Output of a DFT surrogate for materials that may not exist (not simulated directly):

* RbTl3Br6 (Cmmm): ML-HSE06+D3 estimated energy band gap 1.72 eV